Rough figures, taken from calculations and perturbed at random.

What does approximate r2SCAN give for the free energy of segregation to grain boundaries of Si solute in Mo at 600 K? about -1.08 eV.
In approximate r2SCAN, the segregation energy per defect associated with a Σ13(510) GB in W with S_i at site 3 and S_W at the tight site (×2 cell) is -2.3 eV.
Next is diffusion of the Sn_Ti-V_Ti complex in rock-salt titanium(IV) carbide (remark: The search reached its limit of time before it had tried every likely hop, so a lower path is likelier than usual; In r2SCAN the search met a form with two or more host atoms on other elements' sites, 4.6 eV under the path's top; The C atoms round a vacancy of Ti can bond to each other in many ways, of which a search meets only some), where approximate r2SCAN puts the migration barrier (in all three dimensions) at 5.27 eV.
For the Si1−xGex (x = 0.375)–Si1−xGex (x = 0.25) heterointerface, (001) orientation, at the in-plane lattice constant of Si, the electron barrier from the first layer into the second at the approximate HSE06 + SOC level of theory is about -0.04 eV.
The binding energy (positive if they attract) (Cl_O(+1) + Li_Ga(+1) → Cl_O–Li_Ga(+2)) that approximate r2SCAN assigns to a Cl_O-Li_Ga pair in monoclinic gallium sesquioxide (remark: the host may rearrange around Cl_O–Li_Ga(+2)) is 0.73 eV.
Checked the approximate PBE0 transition level above valence band (-1/-4) for a Si_Hf-V_Zr pair in hafnium zirconate (HfZrO4) (Pc, ordered arrangement of the alloy atoms) (remark: the host may rearrange around Si_Hf–v_Zr(-1); Si_Hf–v_Zr(-4) may not be converged; Si_Hf–v_Zr can rearrange into a lower defect) and got about 2.1 eV.
With approximate HSE06, the energy relative to the main interface site (in place of Ga, in the interior of In0.5Ga0.5P) for substitutional Zn on the Al, Ga or In site at the In0.5Al0.5P/In0.5Ga0.5P(001) heterointerface (1.55×10¹⁴/cm²) is 0.00 eV.
The transition level above valence band (0/-2) obtained with approximate r2SCAN for a Ge_La-V_La pair in A-type lanthanum sesquioxide (remark: the host may rearrange around Ge_La–v_La(0); Ge_La–v_La can rearrange into a lower defect) is 0.51 eV.
[approximate r2SCAN+rVV10 with HSE06 band edges] The conduction offset (film less substrate) for the rock-salt MgO (100)/rhombohedral UO2F2 (0001) interface is 5.12 eV.
Within approximate r2SCAN (Ansatz, on VASP's structure), the shift of the electron barrier for substitutional In on Si site 1 (1 Ge and 3 Si neighbors) in layer 2 of the a-Ti0.33(Si,Ge)0.67/Si0.5Ge0.5 interface (sample 4) comes to about 0.11 eV.
The approximate r2SCAN data give the energy relative to the main interface site (as an interstitial, in the interior of InP) for an interstitial fluorine atom at the interface of In0.5Ga0.5As grown on (001)-oriented InP (1.43×10¹⁴/cm²) as about 0.23 eV.
Checked the approximate r2SCAN+rVV10 with HSE06 band edges electron barrier for hexagonal TaB2 (10-12) deposited on tetragonal Bi2O2Se (101) (remark: this method failed a lab check: a barrier's change between two metals on one substrate) and got about -0.38 eV.
System: substitutional Se on Si site 2 (1 Ge and 3 Si neighbors) in layer 3 of the a-Ti0.33(Si,Ge)0.67/Si0.5Ge0.5 interface (sample 4); functional: approximate HSE06 + SOC; shift of the electron barrier: about -0.3 eV.
